Estimates, from a fitted model

Hi all, just a reminder that the ML-estimated volume per atom of Sr2GeSe2O2 is 21.7 Å³.